* KNaBi₂Se₄ in P2/m, #10: ML-r2SCAN shifted to the HSE06 gap + SOC efficiency of an ideal solar cell 0.5 μm thick by direct absorption 23.1 %
* CsPd₂H₂F₁₁ in P1̄, #2: ML-r2SCAN shifted to the HSE06 gap efficiency of an ideal solar cell 0.5 μm thick by direct absorption 1.0 %
* CeCl₂O₆F₂ in P1̄, #2: ML-r2SCAN+rVV10 shifted to the HSE06 gap efficiency of an ideal solar cell 0.5 μm thick by direct absorption 12.3 %
* C₂H₁₄Li₂N₂O₁₀P₂ in P1, #1: ML-r2SCAN+U+rVV10 shifted to the HSE06 gap efficiency of an ideal solar cell 0.5 μm thick by direct absorption 0.0 %
* Ge20H34N2NiO10 in P-3m1: ML-r2SCAN+rVV10 shifted to the HSE06 gap efficiency of an ideal solar cell 0.5 μm thick by direct absorption 2.0 %
* SrNd₄Ti₄S₄O₁₁ in P1̄, #2: ML-r2SCAN shifted to the HSE06 gap efficiency of an ideal solar cell 0.5 μm thick by direct absorption 13.5 %
* Na5H3Cl2 in C2/m: ML-r2SCAN+rVV10 shifted to the HSE06 gap efficiency of an ideal solar cell 0.5 μm thick by direct absorption 0.0 %
* Tl₂SrSnO₆ in P2₁/m, #11: ML-r2SCAN shifted to the HSE06 gap efficiency of an ideal solar cell 0.5 μm thick by direct absorption 18.5 %
* BaBiScO₄ in I4mm, #107: ML-r2SCAN shifted to the HSE06 gap efficiency of an ideal solar cell 0.5 μm thick by direct absorption 1.2 %
* Lu₂VO₄(AsO₄) in I4̄m2, #119: ML-r2SCAN shifted to the HSE06 gap efficiency of an ideal solar cell 0.5 μm thick by direct absorption 0.0 %
* BaCo₂GeO₆ in P1̄, #2: ML-r2SCAN+U shifted to the HSE06 gap efficiency of an ideal solar cell 0.5 μm thick by direct absorption 0.4 %
* Bi₁₉H₃₀Os₂C₁₉O₈ in R3, #146: ML-r2SCAN+rVV10 shifted to the HSE06 gap efficiency of an ideal solar cell 0.5 μm thick by direct absorption 17.0 %